Estimated by a model fitted to DFT

rhombohedral perovskite LaAlO3, (Mo_{Al}–N_{O}) defect complex by ML-HSE (remark: shallow levels aren't counted) => charge-state transition level (6+/4+) referenced to the VBM 0.73 eV
2H-MoS2, (Sn_{Mo}–Y_{Mo}) defect complex by surrogate HSE (remark: shallow levels aren't counted) => charge-state transition level (2-/3-) referenced to the VBM 1.04 eV
quartz (SiO2) in No. 154, (Fe_{Si}–Cu_{i}) defect complex by ML-predicted HSE (remark: shallow levels aren't counted) => charge-state transition level (0/2-) referenced to the VBM 6.74 eV
HfZrO4 in No. 7, (Cd_{Zr}–La_{Zr}) defect complex, ordered mixed crystal by surrogate HSE (remark: shallow levels aren't counted) => charge-state transition level (-/3-) referenced to the VBM 1.46 eV